Output of a DFT surrogate for possibly hypothetical materials (not simulated directly)

Compound; Symmetry; System; Functional; Lattice thermal diffusivity [mm²/s]
CaSnO2; Pm; at 300 K; ML-r2SCAN+rVV10; 3.53